Output of a DFT surrogate for real and hypothetical materials (not calculations)

BaNi2Ga3 (space group Cmcm) by ML-r²SCAN => reflectance (λ = 450 nm) 45.8 %